Output of a DFT surrogate for materials that may not exist (not simulated directly).

At the ML-r2SCAN level, the (011) surface of TbZnGe (Cmcm) shows an E_surf of 1.14 J/m2.

At the ML-r2SCAN level, Rb2ZrGe3O9 (P6_3/m, hexagonal) shows a r2SCAN electronic dielectric constant of 2.99.

At the ML-RPBE level, a (0001)-oriented surface of CrTe2 (P-3m1, trigonal) shows a DFT (RPBE) adsorption energy for S* of 0.88 eV.

At the ML-r²SCAN+rVV10 with HSE06 band edges level, V2O5(001) (P2_1/m) with an Ag(100) (Fm-3m) overlayer (remark: this method failed a lab check) shows a Schottky barrier height for electrons of 0.35 eV.

According to ML-r²SCAN+rVV10 with HSE06 band edges, CuZn(110) on ZrO2(001) (baddeleyite type) has a Schottky barrier height for electrons of 1.20 eV.

According to ML-HSE06, BaTi4O8 (P-1, triclinic) has an electronic dielectric constant of 4.37.

According to ML-r²SCAN+rVV10 with HSE06 band edges, GaP(110) (F-43m) with an In(110) (I4/mmm) overlayer (remark: this method failed a lab check) has a Schottky barrier height for electrons of 1.41 eV.

At the ML-r²SCAN+rVV10 level, La2GaBi (Cmcm, orthorhombic) shows an enthalpy of formation of -0.97 eV atom⁻¹.

According to ML-r2SCAN, AlN(10-10) with a NbAl3 overlayer has an interfacial energy γ of 2.34 J/m2.

At the ML-r²SCAN+rVV10 level, the (N_C + C_N) defect complex in C13H12N4O7 (P-1, triclinic) (charge: 0) shows an E_f (close antisite pair) of 0.48 eV.

According to ML-r2SCAN, Ba5In2Ge (I4/mcm) has a K0 of 20.0 GPa.

According to ML-HSE06 + SOC, a GaAs/Al0.4375Ga0.5625As0.25Sb0.75 heterostructure, (001) orientation, at the in-plane lattice constant of In0.25Ga0.75As (remark: this method failed a lab check) has a CBO (Al0.4375Ga0.5625As0.25Sb0.75 − GaAs) of 0.48 eV.